Machine-learning estimates, not calculations

formula  symmetry  case  theory  remark  result
monoclinic HfO2  -  complex of a vacant O site and an interstitial vanadium atom  ML-predicted HSE06  shallow levels aren't counted  ε(2+/3+) − Ev 3.12 eV
theta-Al2O3  -  complex of Ge on the Al site and a vacant Al site (Ge_Al–Va_Al)  ML-estimated HSE06  shallow levels aren't counted  acceptor ionization energy (1-/0) 1.31 eV
ZnGaInO4  P2/m, #10  complex of Na on the Ga site and Ta on the Ga site (Na_Ga–Ta_Ga), ordered alloy  ML-estimated HSE06  shallow levels aren't counted  ε(1+/2+) − Ev 0.1 eV
zircon-type HfSiO4  -  complex of Cd on the Si site and antisite Si on the Hf sublattice (Cd_Si–Si_Hf)  ML-predicted HSE06  shallow levels aren't counted  ε(3-/2-) − Ev 5.99 eV
alpha-quartz SiO2  P3_221, #154  complex of Cd on the Si site and antisite Si on the O sublattice (Cd_Si–Si_O)  ML-predicted HSE06  shallow levels aren't counted  ε(2+/3+) − Ev 1.11 eV
wurtzite BeO  -  complex of Ge on the Be site and Si on the Be site (Ge_Be–Si_Be)  ML-predicted HSE06  shallow levels aren't counted  ε(2-/0) − Ev 7.8 eV
h-BN  P63/mmc  Al on B's site next to interstitial Cu  estimated HSE06  shallow levels aren't counted  ε(1+/2+) − Ev 0.6 eV
alpha-quartz GeO2  -  complex of B on the Ge site and an interstitial Fe atom (B_Ge–Fe_i)  ML-predicted HSE06  shallow levels aren't counted  ε(1+/2+) − Ev 0.11 eV